1. P3221 SiO2(10-10) on Fd-3m Gd2Sn2O7(110): ML-r²SCAN+rVV10 with HSE06 band edges (remark: 4f levels left out) valence band offset ΔE_v (positive if lower in Gd2Sn2O7) -0.99 eV
2. CaZnF4(001)/BaCl2(100): ML-r²SCAN+rVV10 with HSE06 band edges valence band offset ΔE_v (positive if lower in BaCl2) -2.32 eV
3. BaZnF4(110)/AlInAs2(100) [zincblende (110)]: ML-r²SCAN+rVV10 with HSE06 band edges valence band offset ΔE_v (positive if lower in AlInAs2) -4.65 eV
4. cubic ZrO2(111)/Na2HgO2(001), coincidence cell 4: ML-r²SCAN+rVV10 with HSE06 band edges valence band offset ΔE_v (positive if lower in Na2HgO2) -2.75 eV
5. Ba3In2O6(001)/ZnO2H2(101): ML-r²SCAN+rVV10 with HSE06 band edges valence band offset ΔE_v (positive if lower in ZnO2H2) 1.58 eV
6. InGaO3(10-12)/MoSe2(0001): ML-r²SCAN+rVV10 with HSE06 band edges valence band offset ΔE_v (positive if lower in MoSe2) -3.03 eV
7. Cmc21 SrBi2Ta2O9(100) on Pnma Ca2GeO4(010): ML-r²SCAN+rVV10 with HSE06 band edges valence band offset ΔE_v (positive if lower in Ca2GeO4) 0.28 eV
8. CaS(100)/Ca3BN3(110): ML-r²SCAN+rVV10 with HSE06 band edges valence band offset ΔE_v (positive if lower in Ca3BN3) -1.70 eV
9. TiS2(0001)/ZnTiO3(0001): ML-r²SCAN+rVV10 with HSE06 band edges valence band offset ΔE_v (positive if lower in ZnTiO3) 0.74 eV
10. KNbO3(100)/GaAsO4(0001): ML-r²SCAN+rVV10 with HSE06 band edges valence band offset ΔE_v (positive if lower in GaAsO4) 1.01 eV
11. AgBr(110)/BaSnO3(110): ML-r²SCAN+rVV10 with HSE06 band edges valence band offset ΔE_v (positive if lower in BaSnO3) 1.30 eV
12. SiO2(101) (P4_12_12)/Bi2O2Se(112), coincidence cell 3: ML-r²SCAN+rVV10 with HSE06 band edges valence band offset ΔE_v (positive if lower in Bi2O2Se) -2.96 eV
13. Cu2O(110)/YCuS2(100): ML-r²SCAN+rVV10 with HSE06 band edges valence band offset ΔE_v (positive if lower in YCuS2) 0.50 eV
14. BaAgSb(0001)/CaMg2N2(10-11): ML-r²SCAN+rVV10 with HSE06 band edges valence band offset ΔE_v (positive if lower in CaMg2N2) 1.55 eV
15. P42/mmc PtS(110) on Fm-3m NaBr(110), fit 2: ML-r²SCAN+rVV10 with HSE06 band edges valence band offset ΔE_v (positive if lower in NaBr) 2.28 eV
16. P-3m1 SrZn2As2(0001) on Pm-3m KMgH3(100): ML-r²SCAN+rVV10 with HSE06 band edges valence band offset ΔE_v (positive if lower in KMgH3) 1.93 eV
17. CaS(100)/CdP2(010): ML-r²SCAN+rVV10 with HSE06 band edges valence band offset ΔE_v (positive if lower in CdP2) -1.45 eV
18. MgH2(100)/ε-GaSe(0001): ML-r²SCAN+rVV10 with HSE06 band edges valence band offset ΔE_v (positive if lower in GaSe) -1.69 eV
19. R-3m RbLaS2(10-14) on Pc Ag2ZnSiS4(010), fit 2: ML-r²SCAN+rVV10 with HSE06 band edges valence band offset ΔE_v (positive if lower in Ag2ZnSiS4) -0.02 eV
20. I-42d CuGaS2(110) on P42/nmc ZrO2(100): ML-r²SCAN+rVV10 with HSE06 band edges valence band offset ΔE_v (positive if lower in ZrO2) 3.08 eV
21. Na2S5(110)/Mg3NF3(100): ML-r²SCAN+rVV10 with HSE06 band edges valence band offset ΔE_v (positive if lower in Mg3NF3) 0.83 eV
22. P312 SrGeTeO6(11-22) on Fddd RuAl2(001): ML-r²SCAN+rVV10 with HSE06 band edges valence band offset ΔE_v (positive if lower in RuAl2) -4.37 eV
23. Bi2O2Te(103)/AlTaO4(010): ML-r²SCAN+rVV10 with HSE06 band edges valence band offset ΔE_v (positive if lower in AlTaO4) 2.57 eV
24. KBr(100)/BaSnO3(110): ML-r²SCAN+rVV10 with HSE06 band edges valence band offset ΔE_v (positive if lower in BaSnO3) 0.26 eV